| Crystal | Space group | Theory | Energy of formation [eV/atom] |
|---|---|---|---|
| monoclinic LaCa2LiSe4 | No. 10 | ML-r²SCAN+rVV10 | -2.1 |